According to ML-DFT (r2SCAN), a dilute solid solution of tin in alpha-tantalum has a solution enthalpy referenced to the pure solute element of -0.36 eV.

According to ML-DFT (r2SCAN), La2RhIrGa2 (No. 26) has a shear modulus of 24.5 GPa.